Estimates, from a fitted model

Q: What is the ML-estimated phonon thermal conductivity of EuHg2As2?
A: 1.2 W/(m K).